{"compound": "a-Tb0.7In0.3O1.5/4H-SiC insulator-semiconductor interface", "method": "ML-r2SCAN with hybrid band edges", "remark": "a learned potential made the glass; this method failed a lab check; 4f levels left out", "electron barrier height [eV]": -1.01}
{"compound": "a-B0.9Y0.1O1.09N0.27/4H-SiC insulator-semiconductor interface", "method": "ML-r2SCAN with hybrid band edges", "remark": "a learned potential made the glass; this method failed a lab check", "electron barrier height [eV]": 2.87}
{"compound": "a-Y0.8Ta0.2O1.7/4H-SiC insulator-semiconductor interface", "method": "ML-r2SCAN with hybrid band edges", "remark": "a learned potential made the glass; this method failed a lab check", "electron barrier height [eV]": 0.15}
{"compound": "a-Sr0.8Ga0.2O0.8N0.2/4H-SiC insulator-semiconductor interface", "method": "ML-r2SCAN with hybrid band edges", "remark": "a learned potential made the glass; this method failed a lab check", "electron barrier height [eV]": -0.80}
{"compound": "a-HoGaO3/InGaAs2 insulator-semiconductor interface", "method": "ML-r2SCAN with hybrid band edges", "remark": "a learned potential made the glass; this method failed a lab check; 4f levels left out", "electron barrier height [eV]": 1.85}
{"compound": "a-Sn0.9Hf0.1O2/4H-SiC insulator-semiconductor interface", "method": "ML-r2SCAN with hybrid band edges", "remark": "a learned potential made the glass; this method failed a lab check", "electron barrier height [eV]": -1.84}
{"compound": "amorphous Sc0.9Ta0.1O1.37N0.15 on monolayer MoTe2", "method": "ML-r2SCAN with hybrid band edges", "remark": "a learned potential made the glass; this method failed a lab check", "electron barrier height [eV]": 2.02}
{"compound": "a-B2Sr2O5/GaN insulator-semiconductor interface", "method": "ML-r2SCAN with hybrid band edges", "remark": "a learned potential made the glass; this method failed a lab check", "electron barrier height [eV]": 2.32}